Machine-learning estimates, not calculations

Formula  Functional  Remark  Work of separation [J/m²]
YGe₃(010)/Ac(111) interface  ML-estimated r2SCAN+rVV10  -  2.39
Pd₂₀Te₇(011̄2)/AgCuS(110) interface  ML-estimated r2SCAN+rVV10  this method failed a lab check: work of separation  1.41
In(101) deposited on W₅Si₃(101)  ML-estimated r2SCAN+rVV10  this method has passed no lab check, and failed one on pairs that react  2.28
La(001) deposited on Mo₅Si₃(101)  ML-estimated r2SCAN+rVV10  this method has passed no lab check, and failed one on pairs that react  3.29